According to ML-HSE06 + spin-orbit coupling, the interface of Cd0.125Mg0.875S with Si0.5625Ge0.4375 on a (001) Ge substrate (remark: this method failed a lab check) has a conduction band offset Ec(Si0.5625Ge0.4375) − Ec(Cd0.125Mg0.875S) of -0.5 eV.
According to ML-HSE06 + spin-orbit coupling, the interface of In0.5Al0.375Ga0.125As0.4375Sb0.5625 with In0.3125Al0.5625Ga0.125Sb on a (001) GaSb substrate (remark: this method failed a lab check) has a conduction band offset Ec(In0.3125Al0.5625Ga0.125Sb) − Ec(In0.5Al0.375Ga0.125As0.4375Sb0.5625) of 0.6 eV.
According to ML-HSE06 + spin-orbit coupling, the interface of InAs0.4375P0.5625 with In0.0625Al0.9375As on a (110) GaAs substrate (remark: this method failed a lab check) has a conduction band offset Ec(In0.0625Al0.9375As) − Ec(InAs0.4375P0.5625) of 0.5 eV.
At the ML-HSE06 + spin-orbit coupling level, CdSe/Hg0.25Cd0.5625Mg0.1875Se on Zn0.0625Cd0.9375Se(001) (remark: this method failed a lab check) shows a conduction band offset Ec(Hg0.25Cd0.5625Mg0.1875Se) − Ec(CdSe) of -0.1 eV.
According to ML-HSE06 + spin-orbit coupling, In0.5625Ga0.4375Sb/InP on GaSb(001) (remark: this method failed a lab check) has a conduction band offset Ec(InP) − Ec(In0.5625Ga0.4375Sb) of -0.3 eV.
At the ML-HSE06 + spin-orbit coupling level, the interface of Al0.75Ga0.25As0.25Sb0.75 with Al0.75Ga0.25Sb on a (001) GaSb substrate (remark: this method failed a lab check) shows a conduction band offset Ec(Al0.75Ga0.25Sb) − Ec(Al0.75Ga0.25As0.25Sb0.75) of 0.1 eV.
At the ML-HSE06 + spin-orbit coupling level, the interface of Zn0.6875Cd0.3125Se with GaAs on a (001) Zn0.75Cd0.25Se substrate (remark: this method failed a lab check) shows a conduction band offset Ec(GaAs) − Ec(Zn0.6875Cd0.3125Se) of 0.0 eV.
At the ML-HSE06 + spin-orbit coupling level, the interface of GaAs0.5625P0.4375 with In0.625Ga0.375P on a (001) InP substrate (remark: this method failed a lab check) shows a conduction band offset Ec(In0.625Ga0.375P) − Ec(GaAs0.5625P0.4375) of 0.0 eV.
According to ML-HSE06 + spin-orbit coupling, the interface of In0.125Ga0.875As0.1875Sb0.8125 with AlAs0.125P0.875 on a (110) In0.5625Ga0.4375As substrate (remark: this method failed a lab check) has a conduction band offset Ec(AlAs0.125P0.875) − Ec(In0.125Ga0.875As0.1875Sb0.8125) of -0.2 eV.
According to ML-HSE06 + spin-orbit coupling, the interface of Al0.5Ga0.5As with AlP on a (001) Ge substrate (remark: this method failed a lab check) has a conduction band offset Ec(AlP) − Ec(Al0.5Ga0.5As) of -0.7 eV.
At the ML-HSE06 + spin-orbit coupling level, the interface of In0.0625Al0.6875Ga0.25As0.1875Sb0.8125 with AlSb on a (001) GaSb substrate (remark: this method failed a lab check) shows a conduction band offset Ec(AlSb) − Ec(In0.0625Al0.6875Ga0.25As0.1875Sb0.8125) of 0.0 eV.
At the ML-HSE06 + spin-orbit coupling level, the interface of In0.1875Al0.8125Sb with In0.375Ga0.625As0.25P0.75 on a (110) GaSb substrate (remark: this method failed a lab check) shows a conduction band offset Ec(In0.375Ga0.625As0.25P0.75) − Ec(In0.1875Al0.8125Sb) of -1.1 eV.
At the ML-HSE06 + spin-orbit coupling level, the interface of Si0.75Ge0.25 with Si0.40625Ge0.53125Sn0.0625 on a (001) Si0.5Ge0.5 substrate (remark: this method failed a lab check) shows a conduction band offset Ec(Si0.40625Ge0.53125Sn0.0625) − Ec(Si0.75Ge0.25) of 0.3 eV.
At the ML-HSE06 + spin-orbit coupling level, Al0.875Ga0.125P0.6875Sb0.3125/AlP on Al0.625Ga0.375P(001) (remark: this method failed a lab check) shows a conduction band offset Ec(AlP) − Ec(Al0.875Ga0.125P0.6875Sb0.3125) of 0.0 eV.
According to ML-HSE06 + spin-orbit coupling, the interface of In0.875Al0.125As0.9375P0.0625 with Al0.3125Ga0.6875As0.9375P0.0625 on a (001) GaAs0.1875P0.8125 substrate (remark: this method failed a lab check) has a conduction band offset Ec(Al0.3125Ga0.6875As0.9375P0.0625) − Ec(In0.875Al0.125As0.9375P0.0625) of 0.7 eV.
At the ML-HSE06 + spin-orbit coupling level, In0.1875Ga0.8125As0.1875P0.8125/Al0.6875Ga0.3125As on InP(001) (remark: this method failed a lab check) shows a conduction band offset Ec(Al0.6875Ga0.3125As) − Ec(In0.1875Ga0.8125As0.1875P0.8125) of 0.2 eV.
At the ML-HSE06 + spin-orbit coupling level, the interface of Cd0.0625Mg0.9375S0.75Te0.25 with In0.375Al0.25Ga0.375As on a (001) InP substrate (remark: this method failed a lab check) shows a conduction band offset Ec(In0.375Al0.25Ga0.375As) − Ec(Cd0.0625Mg0.9375S0.75Te0.25) of -0.8 eV.
According to ML-HSE06 + spin-orbit coupling, the interface of InP0.875Sb0.125 with In0.25Al0.0625Ga0.6875As on a (001) AlAs substrate (remark: this method failed a lab check) has a conduction band offset Ec(In0.25Al0.0625Ga0.6875As) − Ec(InP0.875Sb0.125) of 0.0 eV.
At the ML-HSE06 + spin-orbit coupling level, the interface of Al0.625Ga0.375Sb with In0.1875Al0.8125As0.125Sb0.875 on a (001) InP substrate (remark: this method failed a lab check) shows a conduction band offset Ec(In0.1875Al0.8125As0.125Sb0.875) − Ec(Al0.625Ga0.375Sb) of -0.1 eV.
According to ML-HSE06 + spin-orbit coupling, In0.5Al0.5As0.375P0.625/Al0.5625Ga0.4375As on GaAs(110) (remark: this method failed a lab check) has a conduction band offset Ec(Al0.5625Ga0.4375As) − Ec(In0.5Al0.5As0.375P0.625) of 0.2 eV.
At the ML-HSE06 + spin-orbit coupling level, In0.9375Ga0.0625P/In0.25Al0.6875Ga0.0625As on InP(001) (remark: this method failed a lab check) shows a conduction band offset Ec(In0.25Al0.6875Ga0.0625As) − Ec(In0.9375Ga0.0625P) of 0.5 eV.
According to ML-HSE06 + spin-orbit coupling, Si0.15625Ge0.84375/Ge on Si0.5Ge0.5(001) (remark: this method failed a lab check) has a conduction band offset Ec(Ge) − Ec(Si0.15625Ge0.84375) of 0.0 eV.
According to ML-HSE06 + spin-orbit coupling, the interface of Hg0.125Mg0.875S with In0.1875Ga0.8125As0.5625P0.4375 on a (110) ZnSe substrate (remark: this method failed a lab check) has a conduction band offset Ec(In0.1875Ga0.8125As0.5625P0.4375) − Ec(Hg0.125Mg0.875S) of 0.0 eV.
At the ML-HSE06 + spin-orbit coupling level, the interface of AlSb with Cd0.125Mg0.875Te on a (110) CdTe substrate (remark: this method failed a lab check) shows a conduction band offset Ec(Cd0.125Mg0.875Te) − Ec(AlSb) of 0.4 eV.
According to ML-HSE06 + spin-orbit coupling, the interface of In0.9375Ga0.0625As0.9375Sb0.0625 with In0.8125Al0.1875As on a (001) In0.0625Al0.9375Sb substrate (remark: this method failed a lab check) has a conduction band offset Ec(In0.8125Al0.1875As) − Ec(In0.9375Ga0.0625As0.9375Sb0.0625) of 0.3 eV.
At the ML-HSE06 + spin-orbit coupling level, the interface of ZnSe0.5625S0.4375 with Hg0.5Zn0.5Se0.3125Te0.6875 on a (001) InAs substrate (remark: this method failed a lab check) shows a conduction band offset Ec(Hg0.5Zn0.5Se0.3125Te0.6875) − Ec(ZnSe0.5625S0.4375) of -0.5 eV.
According to ML-HSE06 + spin-orbit coupling, the interface of In0.25Ga0.75As0.875Sb0.125 with AlAs on a (001) GaAs substrate (remark: this method failed a lab check) has a conduction band offset Ec(AlAs) − Ec(In0.25Ga0.75As0.875Sb0.125) of 0.3 eV.
According to ML-HSE06 + spin-orbit coupling, InAs0.25Sb0.75/ZnSe0.6875Te0.3125 on Zn0.4375Mg0.5625S(110) (remark: this method failed a lab check) has a conduction band offset Ec(ZnSe0.6875Te0.3125) − Ec(InAs0.25Sb0.75) of 0.9 eV.
At the ML-HSE06 + spin-orbit coupling level, GaAs0.375P0.625/In0.25Al0.1875Ga0.5625P on GaAs(001) (remark: this method failed a lab check) shows a conduction band offset Ec(In0.25Al0.1875Ga0.5625P) − Ec(GaAs0.375P0.625) of 0.0 eV.
According to ML-HSE06 + spin-orbit coupling, the interface of Zn0.375Cd0.625Se with Cd0.0625Mg0.9375Se0.9375Te0.0625 on a (110) InP substrate (remark: this method failed a lab check) has a conduction band offset Ec(Cd0.0625Mg0.9375Se0.9375Te0.0625) − Ec(Zn0.375Cd0.625Se) of 0.9 eV.
At the ML-HSE06 + spin-orbit coupling level, the interface of Al0.0625Ga0.9375As0.5625Sb0.4375 with Al0.1875Ga0.8125Sb on a (001) InP substrate (remark: this method failed a lab check) shows a conduction band offset Ec(Al0.1875Ga0.8125Sb) − Ec(Al0.0625Ga0.9375As0.5625Sb0.4375) of 0.4 eV.
According to ML-HSE06 + spin-orbit coupling, In0.25Ga0.75As0.75Sb0.25/In0.4375Ga0.5625As on GaAs(001) (remark: this method failed a lab check) has a conduction band offset Ec(In0.4375Ga0.5625As) − Ec(In0.25Ga0.75As0.75Sb0.25) of -0.2 eV.